Rh6CdIn5 (Cmmm), (100) face; ML-r2SCAN; γ_surf: 1.39 J/m^2
Li3GaS2 (P-3m1), (10-14) face; ML-r2SCAN; γ_surf: 0.32 J/m^2
W3Ru2OsP3 (Amm2), (140) surface; ML-r²SCAN+rVV10; γ_surf: 2.54 J/m^2
Al3Fe20Ni2Ge5 (P-3m1), (0001) face; ML-r2SCAN; γ_surf: 1.71 J/m^2
Ir2Al3 (P-4c2), (104) face; ML-r2SCAN; γ_surf: 1.78 J/m^2
NiCoMnTe3 (P2_1/m), (100) face; ML-r²SCAN+rVV10; γ_surf: 0.21 J/m^2
Sr3Sc2Bi4 (C2/m), (11-1) face; ML-r²SCAN+rVV10; γ_surf: 0.60 J/m^2
Mg2PtSn (F-43m), (210) face; ML-r2SCAN; γ_surf: 0.69 J/m^2